Surrogate-model predictions

4H-SiC (P63mc), B on Si's site next to Mn on Si's site | surrogate HSE06 | binding energy (positive if they attract) (Fermi level at the valence band's top): 0.33 eV
zinc-blende InP, As on In's site next to Ta on In's site | ML-predicted HSE06 | stabilization energy of the pair in As_In(+1) + Ta_In(+2) → As_In–Ta_In(+3): -0.42 eV
β-Ga2O3 (C2/m), In substituting for Ga next to an extra Cu atom between lattice sites | surrogate HSE06 (remark: shallow levels aren't counted) | transition level above valence band (+2/+1): 1.87 eV
θ-Al2O3, interstitial Mo atom [0] | ML-HSE06 | migration barrier: 0.5 eV
monoclinic HfO2 (P21/c), Se_O-Ta_Hf complex | ML-estimated HSE06 | binding energy with pair and constituents neutral: 0.4 eV
molybdenite (MoS2) (P63/mmc), first-neighbour pair formed by one As atom in place of a host Mo atom and O on the S sublattice | ML-predicted HSE06 (remark: shallow levels aren't counted) | transition level above valence band (0/-1): 0.23 eV
monoclinic ZrO2 (P21/c), complex of Li on the Zr site and Ti at a Zr site | ML-predicted HSE06 (remark: shallow levels aren't counted) | -1/-3 level, VBM-referenced: 1.74 eV
h-BN, B in place of one N atom paired with a F interstitial | estimated HSE06 (remark: shallow levels aren't counted) | ε(-1/-3) above the valence band maximum: 5.01 eV
InGaZnO4 (P2/m), W at a Ga site paired with a Co atom at an interstitial site, an ordered alloy | surrogate HSE06 (remark: shallow levels aren't counted) | +4/+3 charge-state transition energy above the VBM: 1.61 eV
beta-Si3N4, Br on N's site next to C on Si's site | ML-predicted HSE06 | binding energy of the +2 complex: 1.81 eV
ZnTe (F-43m), migration of interstitial Nb, zinc-blende, charge +1 | estimated HSE06 | migration barrier: 1.3 eV
HfZrO4 (Pc), W atom occupying a Hf site beside Al on the Hf site, an ordered alloy | ML-HSE06 (remark: shallow levels aren't counted) | +3/+2 level relative to the VBM: 0.27 eV
GaP, Ni atom at an interstitial site in charge state +1, zinc-blende | surrogate r2SCAN | diffusion barrier: 0.38 eV
zinc-blende GaSb (F-43m), 1NN complex of substitutional Zr on the Ga site with the Sn_Ga substitutional defect | estimated HSE06 | binding energy of the 0 complex: -0.17 eV
anatase TiO2, extra, interstitial Li atom beside a Nb_Ti substitution | surrogate HSE06 | pair binding energy for a Fermi level at the host's own trapped hole's level: -0.12 eV
Ge (Fd-3m), migration of interstitial O, diamond-cubic, charge -2 | surrogate r2SCAN | migration enthalpy: 1.32 eV